YF₃(111) with a Tl(0001) overlayer | ML-r2SCAN+rVV10 with HSE06 band edges | n-SBH 3.65 eV
Ta₃N₅(110) with a Pd(111) overlayer | ML-r2SCAN+rVV10 with HSE06 band edges | n-SBH 0.81 eV
MgAl₂O₄(001) with a CuPd(110) overlayer | ML-r2SCAN+rVV10 with HSE06 band edges | n-SBH 3.58 eV
Pt3Sn(111) on ScN(001) (rock salt structure) | ML-r2SCAN+rVV10 with HSE06 band edges | n-SBH 0.08 eV
Si₂N₂O(010) with a CuZn(110) overlayer | ML-r2SCAN+rVV10 with HSE06 band edges | n-SBH 4.20 eV
MgCO₃(101̄4) with a Nb(110) overlayer | ML-r2SCAN+rVV10 with HSE06 band edges | n-SBH 2.14 eV
BaWO₄(101) with a Pt(001) overlayer | ML-r2SCAN+rVV10 with HSE06 band edges | n-SBH 3.26 eV
CuAlO₂(011̄2) with a TiN(001) overlayer | ML-r2SCAN+rVV10 with HSE06 band edges | n-SBH 0.95 eV